Machine-learned estimates follow: all values approximate what the named method would give, and none is a calculation or measurement. Some random noise has been added.

The estimated HSE06 result for the pair dissociation energy (energy needed to split the neutral pair into isolated neutral defects) of P on the O sublattice and Se on the O sublattice on neighbouring sites in TiO2 (I41/amd) is 1.20 eV.
Note that the estimated r2SCAN+rVV10 separation energy per unit area (after relaxation, impurity kept on the side that minimizes the energy) for Ru(0001) on molybdite-type MoO3(100) with S at a dose of 5.2e14 cm^-2 between them (remark: this method failed a lab check: a work of adhesion's change between two substrates) is 0.4 J/m2.
Estimated work of separation after relaxation for a film of Ni(001) on TiO2(110) (rutile structure) with O at 3/4 monolayer coverage at the interface (remark: not checked against measurements) (estimated r2SCAN): 0.6 J/m2.
Property: defect-pair binding energy; system: the Ca monovacancy in CaF2 after capturing the Ti_i defect (remark: all defects neutral); estimated HSE06 value: about 12.48 eV.
Estimated r2SCAN+rVV10 | Al3Sc(111) deposited over Cl at a dose of 5.7e14 cm^-2 on FeB-type TiSi(001) (remark: this method has passed no lab check, and failed one on pairs that react) | relaxed separation work | about 0.84 J/m2
Note that the estimated HSE06 pair dissociation energy (energy needed to split the neutral pair into isolated neutral defects) for interstitial B and Sn occupying one Ge site side by side in quartz-type GeO2 is 1.3 eV.
System: a complex of the Hf_W substitutional defect and C substituting for Se at nearest-neighbour separation in monolayer WSe2; functional: estimated HSE06; binding energy (drop in energy from two distant neutral defects to one neutral pair): 0.8 eV.
In estimated HSE06, the pairwise binding energy associated with the first-neighbour pair formed by the W interstitial and interstitial Mo in TiO2 (I41/amd) (remark: all defects neutral) is 0.33 eV.
At the estimated r2SCAN level, the relaxed separation work (lower of the values for leaving the impurity on the film or on the substrate) for the Ag(111)/Ta-ended TaN(0001) (ε-TaN structure) junction incorporating 8.6 atoms of B per square nanometre (remark: not checked against measurements) is 2.13 J/m2.
Modelling the Au_i defect immediately neighbouring a single Sc interstitial in ZnS with estimated HSE06, one finds that the defect-pair binding energy (all species neutral, positive for attraction) is 2.27 eV.
Note that the estimated HSE06 neutral-pair binding energy (positive when the pair is more stable than its separate neutral parts) for one Se atom in place of a host S atom adjacent to Br occupying one S site in zinc-blende ZnS is about 0.8 eV.
For a system consisting of the O monovacancy and a single Cr atom replacing La on neighbouring sites in LaAlO3 (remark: all defects neutral), the estimated HSE06 defect-pair binding energy is about 1.1 eV.
Checked the estimated r2SCAN segregation energy per dopant atom for Pt at an interstitial site at an interface site in the Tm (hcp)/SiGe(110) stack (remark: an idealized interface) and got -2.7 eV.
In this work, the relaxed work of adhesion for the Cd(0001)/B-ended ZrB2(0001) (aluminium diboride structure) interface with 8.7e14 H atoms per square centimetre (remark: not checked against measurements) at the estimated r2SCAN level is about 0.4 J/m2.
The work of separation after relaxation that estimated r2SCAN+rVV10 assigns to W(110)/Hf-ended HfB2(0001) (aluminium diboride structure) with O at a dose of 7.1e14 cm^-2 between film and substrate (remark: this method has passed no lab check, and failed one on pairs that react) is 2.5 J/m².
The short answer is that the estimated HSE06 pairwise binding energy for monolayer MoS2 in which the Mo vacancy has captured an added Li atom on top of the layer (remark: all defects neutral) is 3.1 eV.
Estimated HSE06 predicts the association energy (energy released on pairing, with all species neutral) for the Ga_Ge substitutional defect with Cu at a site normally held by Ge as its nearest neighbour in Ge (Fd-3m) to be about 0.0 eV.
Note on As at a site normally held by Hf immediately neighbouring an interstitial Ru atom in HfSiO4: complex binding energy (sum of the two neutral formation energies minus that of the neutral pair) with estimated HSE06 is about 3.3 eV.
